* BaMg2Bi2 (Fddd), Ba on Bi's site, in the growth that favours it most: ML-r2SCAN with HSE06 band edges (remark: further charges may be stable) formation energy with Fermi level in mid gap 2.43 eV
* GeF2 (P42/mnm), F self-interstitial, in the growth that favours it most: ML-r2SCAN with HSE06 band edges (remark: further charges may be stable) formation energy with Fermi level in mid gap -0.29 eV
* AsS2 (P21), P atom occupying a S lattice site, in the growth that favours it most: ML-r2SCAN+rVV10 with HSE06 band edges (remark: further charges may be stable) formation energy with Fermi level in mid gap 1.50 eV
* AgHg2PS4 (Pmn21), Ag vacancy, in the growth that favours it most: ML-r2SCAN with HSE06 band edges (remark: further charges may be stable) formation energy with Fermi level in mid gap 0.13 eV